C13H17NO (P21) was studied in ML-r²SCAN+rVV10 shifted to the HSE06 gap, where its birefringence at 589 nm equals 0.146. Within ML-r²SCAN+rVV10 shifted to the HSE06 gap, Al₂O₅SnZn (Pca2₁) is found to have a birefringence at 589 nm of 0.069. Within ML-r²SCAN+rVV10 shifted to the HSE06 gap, BrC₆I₃Pb₁₀ (Cmc2₁) is found to have a birefringence at 589 nm of 0.48. Within ML-r²SCAN+rVV10 shifted to the HSE06 gap, Sr8Sn4I7BrN8 (P1) is found to have a birefringence at 589 nm of 0.057. C16H16N2O3S (P-1) was studied in ML-r²SCAN+rVV10 shifted to the HSE06 gap, where its birefringence at 589 nm equals 0.52. Within ML-r²SCAN+rVV10 shifted to the HSE06 gap, Cs₂Na₂Te₄Zr (C222) is found to have a birefringence at 589 nm of 0.0244. Ba₃FInSe₄ (I4/mcm) was studied in ML-r²SCAN+rVV10 shifted to the HSE06 gap, where its birefringence at 589 nm equals 0.078. Within an ML model of an independent-particle absorption spectrum (r²SCAN+rVV10, shifted to HSE06's gap), As₂SnSr (I-42d) is found to have a birefringence at 589 nm of 0.48. Within ML-r²SCAN+rVV10 shifted to the HSE06 gap, Cl₄FeSb₂ (P-3m1) is found to have a birefringence at 589 nm of 0.29. CdFSbSr (P4/nmm) was studied in ML-r²SCAN shifted to the HSE06 gap, where its birefringence at 589 nm equals 0.35. Within ML-r²SCAN+U shifted to the HSE06 gap, Sr3CoO4F (I4/mcm) is found to have a birefringence at 589 nm of 0.083. Within ML-r²SCAN+rVV10 shifted to the HSE06 gap, Cs₄H₂₆O₁₄Si₂₄Zn (P-1) is found to have a birefringence at 589 nm of 0.085. Cl₆K₃Sb (P4₂/m) was studied in ML-r²SCAN shifted to the HSE06 gap with spin–orbit coupling, where its birefringence at 589 nm equals 0.0150. CdF₂·H₂O (P2₁) was studied in ML-r²SCAN+rVV10 shifted to the HSE06 gap, where its birefringence at 589 nm equals 0.0223. O₄PdSi (C2/m) was studied in ML-r²SCAN+rVV10 shifted to the HSE06 gap, where its birefringence at 589 nm equals 0.45. Within ML-r²SCAN shifted to the HSE06 gap with spin–orbit coupling, Ba₅O₁₃P₂Se (P312) is found to have a birefringence at 589 nm of 0.0204. Within ML-r²SCAN+rVV10 shifted to the HSE06 gap, CdBi2F8 (C2/m) is found to have a birefringence at 589 nm of 0.036. Within ML-r²SCAN+rVV10 shifted to the HSE06 gap, BCs₆FeSe₆ (P2₁/c) is found to have a birefringence at 589 nm of 0.105. Within ML-r²SCAN shifted to the HSE06 gap, Hg₂Na₃Se₆U (C2/m) is found to have a birefringence at 589 nm of 0.58. Al₄CaSe₇ (Pmn2₁) was studied in ML-r²SCAN+rVV10 shifted to the HSE06 gap, where its birefringence at 589 nm equals 0.051. Within ML-r²SCAN shifted to the HSE06 gap with spin–orbit coupling, Bi₂CsRbSn₂ (P3m1) is found to have a birefringence at 589 nm of 0.73. LaNbO₆Sr₂ (C2/m) was studied in ML-r²SCAN shifted to the HSE06 gap, where its birefringence at 589 nm equals 0.029. EuVO4 (I41/amd) was studied in ML-r²SCAN shifted to the HSE06 gap, where its birefringence at 589 nm equals 0.184. Within ML-r²SCAN shifted to the HSE06 gap, Sr3V2S8 (R-3m) is found to have a birefringence at 589 nm of 0.158. C₂Cs₂CuO₆ (P2₁) was studied in ML-r²SCAN shifted to the HSE06 gap, where its birefringence at 589 nm equals 0.174. La4Hf3O8S4 (C2) was studied in ML-r²SCAN shifted to the HSE06 gap, where its birefringence at 589 nm equals 0.037. Within ML-r²SCAN shifted to the HSE06 gap, F₈SrTl₂ (C2/m) is found to have a birefringence at 589 nm of 0.044. P2Mo2O11 (R-3m) was studied in ML-r²SCAN+rVV10 shifted to the HSE06 gap, where its birefringence at 589 nm equals 0.067. Within ML-r²SCAN+rVV10 shifted to the HSE06 gap, Cs2AcBiSe4 (P2/m) is found to have a birefringence at 589 nm of 0.29. Mg3Mn2Zn3S8 (P-3) was studied in ML-r²SCAN shifted to the HSE06 gap, where its birefringence at 589 nm equals 0.0239. GaO₈RbSe₂ (P-3) was studied in ML-r²SCAN shifted to the HSE06 gap, where its birefringence at 589 nm equals 0.0171. Within ML-r²SCAN shifted to the HSE06 gap, BaGe₂HgN₄O₁₆ (Cm) is found to have a birefringence at 589 nm of 0.091.